a-Hf0.59Si0.41O0.8N0.8
functional: ML-r2SCAN+rVV10
remark: a learned potential made the glass
modulus of elasticity in tension: 155 GPa

a-Te0.72B0.28O0.266N1.063
functional: ML-r2SCAN+rVV10
remark: a learned potential made the glass
modulus of elasticity in tension: 44.0 GPa

amorphous La34Nb32Zr21Bi13 oxide
functional: ML-r2SCAN+rVV10
remark: a learned potential made the glass
modulus of elasticity in tension: 83 GPa

amorphous Ge55As22Se23
functional: ML-r2SCAN+rVV10
remark: a learned potential made the glass
modulus of elasticity in tension: 47.6 GPa

amorphous Cu74Al10Si9Hf7 oxide
functional: ML-r2SCAN+rVV10
remark: a learned potential made the glass
modulus of elasticity in tension: 85 GPa

a-(ZrO2)0.578(Ta2O5)0.157(HfO2)0.217(Al2O3)0.048
functional: ML-r2SCAN+rVV10
remark: a learned potential made the glass
modulus of elasticity in tension: 128 GPa

amorphous In38Sn34Zn19Ga9 oxide
functional: ML-r2SCAN+rVV10
remark: a learned potential made the glass
modulus of elasticity in tension: 114 GPa

a-Y0.91Sr0.09O0.712N0.495
functional: ML-r2SCAN+rVV10
remark: a learned potential made the glass
modulus of elasticity in tension: 96 GPa